Surrogate-model predictions

We ran ML-predicted r2SCAN+rVV10 on P63mc MoN(10-11) on Im-3m W(110) and found that its work of separation per unit area is 5.24 J/m².

We ran ML-predicted r2SCAN+rVV10 on Pmc2_1 AlGaN2(110) [wurtzite (10-10)] deposited on Pmn2_1 Cu3PSe4(110) and found that its work of separation per unit area is 0.85 J/m².